Surrogate-model predictions

At the ML-predicted DFT-HSE06 level, a N–P defect pair (NSi–PSi) in 3C-CSi (F-43m, #216) (remark: shallow levels aren't counted) shows a transition level above valence band (+1/0) of 1.91 eV.